Surrogate-model predictions

Within ML-estimated r2SCAN+rVV10, TaN-terminated Ta2N (11−21) (ε-Fe2N structure) with a Ce (111) overlayer (remark: this method has passed no lab check, and failed one on pairs that react) is found to have an interfacial cleavage energy of 3.11 J/m².
the NbGe2 (0001) (P6222)/Se (10-10) (P3121) interface was studied in ML-estimated r2SCAN+rVV10 (remark: this method failed a lab check: work of separation), where its work of separation (WoS) equals 1.67 J/m².
HfO2 (001) (tetragonal zirconia structure) with a Pb (001) overlayer was studied in ML-estimated r2SCAN+rVV10 (remark: this method failed a lab check: a work of adhesion's change between two substrates), where its interfacial cleavage energy equals 0.46 J/m².
the NiAs (10-11) (P63/mmc)/GdNbO4 (010) (C2/c) interface was studied in ML-estimated r2SCAN+rVV10 (remark: this method failed a lab check: work of separation), where its work of separation (WoS) equals 0.88 J/m².